Surrogate-model predictions

| crystal | theory | remark | work of separation [J/m²] |
|---|---|---|---|
| TiSi2(001) [Fddd] deposited on AlInAs2(100) [P-4m2] [zincblende (110)] | ML-predicted r2SCAN+rVV10 | this method failed a lab check: work of separation | 1.52 |
| Ir(110) [Fm-3m] deposited on SrCuAs(11-20) [P63/mmc] | ML-predicted r2SCAN+rVV10 | this method failed a lab check: work of separation | 3 |